Predictions of a model fitted to DFT (not first-principles results)

orthorhombic CoK2Se2 [Ibam], absolute temperature 300 K by ML-r2SCAN+rVV10 → specific-heat-weighted anharmonic phonon linewidth in percent of frequency 2.75
triclinic Sr2MgFeC4O12 [P-1], absolute temperature 300 K by ML-r2SCAN+U → specific-heat-weighted anharmonic phonon linewidth in percent of frequency 3.49
orthorhombic PbCuHoY4Se9 [Pnma], absolute temperature 300 K by ML-DFT-r2SCAN → specific-heat-weighted anharmonic phonon linewidth in percent of frequency 4.85
Ca4LaAlPbS8 [R3m], at 300 K by ML-r2SCAN+rVV10 → specific-heat-weighted anharmonic phonon linewidth in percent of frequency 3.56
orthorhombic SnZrTe4 [Cmc21], absolute temperature 300 K by ML-r2SCAN+rVV10 → specific-heat-weighted anharmonic phonon linewidth in percent of frequency 1.28
orthorhombic Ag2TeSeO7 [Pmm2], absolute temperature 300 K by ML-DFT-r2SCAN → specific-heat-weighted anharmonic phonon linewidth in percent of frequency 6.86
Pr2P4O13 [C2/c], at 300 K by ML-DFT-r2SCAN → specific-heat-weighted anharmonic phonon linewidth in percent of frequency 2.32
monoclinic Mg3TeSe2 [Cc], absolute temperature 300 K by ML-r2SCAN+rVV10 → specific-heat-weighted anharmonic phonon linewidth in percent of frequency 0.76
Sr3Cu2Sc2O5Se2 [I4/mmm], at 300 K by ML-DFT-r2SCAN → specific-heat-weighted anharmonic phonon linewidth in percent of frequency 6.65
orthorhombic V2Mn2ZnO8 [Amm2], absolute temperature 300 K by ML-r2SCAN+U → specific-heat-weighted anharmonic phonon linewidth in percent of frequency 3.98
trigonal Y2Te3 [P-31c], absolute temperature 300 K by ML-r2SCAN+rVV10 → specific-heat-weighted anharmonic phonon linewidth in percent of frequency 1.21
Cs2Cu2TeO6 [C2/m], at 300 K by ML-DFT-r2SCAN → specific-heat-weighted anharmonic phonon linewidth in percent of frequency 2.52
trigonal MoSrSbO6 [P-31c], absolute temperature 300 K by ML-r2SCAN+U → specific-heat-weighted anharmonic phonon linewidth in percent of frequency 2.64
CaRh2(SeO3)4 [P2/m], at 300 K by ML-DFT-r2SCAN → specific-heat-weighted anharmonic phonon linewidth in percent of frequency 1.56
monoclinic InMnCaSrO5 [C2], absolute temperature 300 K by ML-r2SCAN+U → specific-heat-weighted anharmonic phonon linewidth in percent of frequency 3.33